Machine-learning estimates, not calculations

monoclinic zirconium oxide, migration of the Mo_{Zr}–V_{Zr} pair, charge state -2
functional: surrogate r2SCAN meta-GGA
migration barrier: 3.1 eV

gallium(III) arsenide, F_{As}-O_{As} complex
functional: ML-predicted HSE06 hybrid DFT
remark: shallow levels aren't counted
ε(+3/+1) − Ev: 0.28 eV

4H-silicon carbide, Sn_{Si}-H_{i} complex
functional: surrogate HSE06 hybrid DFT
pairing energy for Sn_{Si} (q = 0) + H_{i} (q = +1) -> (Sn_{Si}-H_{i}) (q = +1) (isolated defects minus complex): 0.21 eV

rutile germanium oxide, interstitial I diffusion, charge state -1
functional: estimated r2SCAN meta-GGA
migration barrier: 0.8 eV

monoclinic hafnium dioxide [P21/c], B_{Hf}-Ta_{Hf} complex
functional: estimated HSE06 hybrid DFT
remark: shallow levels aren't counted
ε(-2/-3) − Ev: 5.41 eV

alpha-aluminium oxide [R-3c], Fe_{Al}-Sr_{Al} complex
functional: estimated HSE06 hybrid DFT
remark: shallow levels aren't counted
ε(0/-1) − Ev: 1.75 eV

zinc(II) oxide, Cl_{O}-Si_{Zn} complex
functional: ML-estimated HSE06 hybrid DFT
pairing energy for Cl_{O} (q = +1) + Si_{Zn} (q = +2) -> (Cl_{O}-Si_{Zn}) (q = +3) (isolated defects minus complex): -1.72 eV

α-quartz silicon dioxide, As_{O}-Ge_{Si} complex
functional: ML-estimated HSE06 hybrid DFT
pairing energy for As_{O} (q = +3) + Ge_{Si} (q = 0) -> (As_{O}-Ge_{Si}) (q = +3) (isolated defects minus complex): 1.88 eV

diamond cubic Si [Fd-3m], interstitial Cl next to interstitial vanadium (V, which isn't a vacancy)
functional: ML-predicted HSE06 hybrid DFT
remark: shallow levels aren't counted
ε(+1/0) − Ev: 0.73 eV

gallium(III) nitride, migration of the Zr_{Ga}–V_{Ga} pair, charge state -2
functional: estimated HSE06 hybrid DFT
migration barrier: 2.42 eV

HfZrO4 [Pc], Sb on Hf's site next to Si on Zr's site, an ordered alloy
functional: ML-HSE06 hybrid DFT
pairing energy for Sb_{Hf} (q = +1) + Si_{Zr} (q = +1) -> (Sb_{Hf}-Si_{Zr}) (q = +2) (isolated defects minus complex): 0.14 eV

aluminum nitride, As_{Al}-Sc_{Al} complex
functional: ML-estimated HSE06 hybrid DFT
pairing energy for Fermi level at the valence band maximum (isolated defects minus complex): 0.09 eV

cadmium telluride, interstitial Ge diffusion, charge state +2
functional: ML-estimated r2SCAN meta-GGA
migration barrier: 0.71 eV

aluminum arsenide, Ga_{Al}-O_{As} complex
functional: ML-estimated HSE06 hybrid DFT
remark: shallow levels aren't counted
ε(+1/-1) − Ev: 1.26 eV

cubic diamond (carbon), As_{C}-Cu_{C} complex
functional: surrogate HSE06 hybrid DFT
pairing energy for As_{C} (q = +1) + Cu_{C} (q = -2) -> (As_{C}-Cu_{C}) (q = -1) (isolated defects minus complex): 3.42 eV

zinc-blende InP [F-43m], interstitial C next to interstitial F
functional: ML-predicted HSE06 hybrid DFT
pairing energy for C_{i} (q = 0) + F_{i} (q = -1) -> (C_{i}-F_{i}) (q = -1) (isolated defects minus complex): 0.76 eV

hexagonal boron nitride, Ag_{B}-Mn_{i} complex
functional: surrogate HSE06 hybrid DFT
pairing energy for Ag_{B} (q = -1) + Mn_{i} (q = +2) -> (Ag_{B}-Mn_{i}) (q = +1) (isolated defects minus complex): 4.07 eV